Learned estimates of DFT results for possibly hypothetical materials (not simulated directly):

BBO in Cccm was studied in ML-r2SCAN+rVV10 shifted to the HSE06 gap, where its ideal solar cell efficiency η (thickness L = 0.5 μm, direct absorption) equals 0.0 %.
Within ML-r2SCAN+rVV10 shifted to the HSE06 gap, Tl2PbThSe4 in P2/m is found to have an ideal solar cell efficiency η (thickness L = 0.5 μm, direct absorption) of 14.9 %.
Within ML-r2SCAN shifted to the HSE06 gap, N3PSr2 in Cmcm is found to have an ideal solar cell efficiency η (thickness L = 0.5 μm, direct absorption) of 1.4 %.
Within ML-r2SCAN+rVV10 shifted to the HSE06 gap, NiO6Ge2H4Br2 in Pmc21 is found to have an ideal solar cell efficiency η (thickness L = 0.5 μm, direct absorption) of 0.0 %.
C4H14Br4N2Pd in P21/c was studied in ML-r2SCAN+rVV10 shifted to the HSE06 gap, where its ideal solar cell efficiency η (thickness L = 0.5 μm, direct absorption) equals 15.8 %.
Within ML-r2SCAN+U shifted to the HSE06 gap, LaO20Sc11 in P-1 is found to have an ideal solar cell efficiency η (thickness L = 0.5 μm, direct absorption) of 0.3 %.
ScSr2Te6U in P21/c was studied in ML-r2SCAN shifted to the HSE06 gap, where its ideal solar cell efficiency η (thickness L = 0.5 μm, direct absorption) equals 30.2 %.
Within ML-r2SCAN shifted to the HSE06 gap, FeO12Rb2Y3 in C2/m is found to have an ideal solar cell efficiency η (thickness L = 0.5 μm, direct absorption) of 14.4 %.
Within ML-r2SCAN shifted to the HSE06 gap, barium iodate in P21/c is found to have an ideal solar cell efficiency η (thickness L = 0.5 μm, direct absorption) of 0.0 %.
Within ML-r2SCAN+rVV10 shifted to the HSE06 gap, C16H13Cl2NO in P-1 is found to have an ideal solar cell efficiency η (thickness L = 0.5 μm, direct absorption) of 0.6 %.
Within ML-r2SCAN+rVV10 shifted to the HSE06 gap, Al3In3Cu8P2S18 in Cm is found to have an ideal solar cell efficiency η (thickness L = 0.5 μm, direct absorption) of 20.8 %.
Cl2Cs2I2Pd in Pmm2 was studied in ML-r2SCAN+rVV10 shifted to the HSE06 gap, where its ideal solar cell efficiency η (thickness L = 0.5 μm, direct absorption) equals 3.5 %.
Within ML-r2SCAN shifted to the HSE06 gap, C6DyFeN6 in P63/mmc is found to have an ideal solar cell efficiency η (thickness L = 0.5 μm, direct absorption) of 0.9 %.
S4Sc2Sn in C2/m was studied in ML-r2SCAN+rVV10 shifted to the HSE06 gap, where its ideal solar cell efficiency η (thickness L = 0.5 μm, direct absorption) equals 13.5 %.
Within ML-r2SCAN shifted to the HSE06 gap, BaCuN6Na2O12 in Fmmm is found to have an ideal solar cell efficiency η (thickness L = 0.5 μm, direct absorption) of 3.3 %.
Within ML-r2SCAN+rVV10 shifted to the HSE06 gap, FeK4S8Sb3 in P-1 is found to have an ideal solar cell efficiency η (thickness L = 0.5 μm, direct absorption) of 16.0 %.
K2HgCu(NO2)6 in Fmmm was studied in ML-r2SCAN shifted to the HSE06 gap, where its ideal solar cell efficiency η (thickness L = 0.5 μm, direct absorption) equals 5.0 %.
BiBr6Er in C2 was studied in ML-r2SCAN shifted to the HSE06 gap + SOC, where its ideal solar cell efficiency η (thickness L = 0.5 μm, direct absorption) equals 1.6 %.
Rb6Co2NiCl6F6 in Immm was studied in ML-r2SCAN+U+rVV10 shifted to the HSE06 gap, where its ideal solar cell efficiency η (thickness L = 0.5 μm, direct absorption) equals 0.0 %.
Within ML-r2SCAN shifted to the HSE06 gap, BaF8K2Zr in P2/m is found to have an ideal solar cell efficiency η (thickness L = 0.5 μm, direct absorption) of 0.0 %.
Cr2S4Si in P21/c was studied in ML-r2SCAN+rVV10 shifted to the HSE06 gap, where its ideal solar cell efficiency η (thickness L = 0.5 μm, direct absorption) equals 16.2 %.
CaGa2O5Pt in Pnma was studied in ML-r2SCAN shifted to the HSE06 gap, where its ideal solar cell efficiency η (thickness L = 0.5 μm, direct absorption) equals 3.1 %.
Ca2GeS4Sr in C2 was studied in ML-r2SCAN+rVV10 shifted to the HSE06 gap, where its ideal solar cell efficiency η (thickness L = 0.5 μm, direct absorption) equals 11.1 %.
BCs2InTe5 in Cc was studied in ML-r2SCAN+rVV10 shifted to the HSE06 gap, where its ideal solar cell efficiency η (thickness L = 0.5 μm, direct absorption) equals 20.2 %.
AgCs2F6Mn in I4/mmm was studied in ML-r2SCAN+U shifted to the HSE06 gap, where its ideal solar cell efficiency η (thickness L = 0.5 μm, direct absorption) equals 2.8 %.
Within ML-r2SCAN+U+rVV10 shifted to the HSE06 gap, NaSnSbF6 in P3 is found to have an ideal solar cell efficiency η (thickness L = 0.5 μm, direct absorption) of 0.0 %.
Within ML-r2SCAN+U shifted to the HSE06 gap, Ba4MgMoO12RuSc in Pmmn is found to have an ideal solar cell efficiency η (thickness L = 0.5 μm, direct absorption) of 10.6 %.
Within ML-r2SCAN shifted to the HSE06 gap, Ag4Hf4N4SSe3 in Pbam is found to have an ideal solar cell efficiency η (thickness L = 0.5 μm, direct absorption) of 18.1 %.
Br4I4Na4PbZn in P21/c was studied in ML-r2SCAN+rVV10 shifted to the HSE06 gap, where its ideal solar cell efficiency η (thickness L = 0.5 μm, direct absorption) equals 0.1 %.
Li28Nb3O24Sb in P1 was studied in ML-r2SCAN shifted to the HSE06 gap, where its ideal solar cell efficiency η (thickness L = 0.5 μm, direct absorption) equals 0.0 %.
Within ML-r2SCAN shifted to the HSE06 gap, CdK2S6Si2 in Cc is found to have an ideal solar cell efficiency η (thickness L = 0.5 μm, direct absorption) of 0.0 %.
RbCaScF6 in P-31c was studied in ML-r2SCAN+rVV10 shifted to the HSE06 gap, where its ideal solar cell efficiency η (thickness L = 0.5 μm, direct absorption) equals 0.0 %.